| Compound | Space group | Theory | Result |
|---|---|---|---|
| Pm-3n Nb3Pt (111) on a P4mm BaTiO3 (100) substrate | - | ML-r2SCAN+rVV10 | interface dipole (ID) -0.40 eV |
| Y16Bi15CrO48 | P1, triclinic | ML-r2SCAN+U | hydrostatic pressure coefficient of the energy gap -32 meV/GPa |
| Sc5Sb4As | I4/mmm, tetragonal | ML-r2SCAN+rVV10 | cohesive energy E_c including the spin-orbit interaction 4.66 eV/atom |
| Mg2PtGa | P2_1/m, monoclinic | ML-r2SCAN meta-GGA | reflectance at a wavelength of 450 nm 56.0 % |